Output of a DFT surrogate for materials that may not exist (not simulated directly):

ML-PBEsol run on TaScN2 (space group P-62c), (11-20) facet finished: surface energy = 2.73 J/m²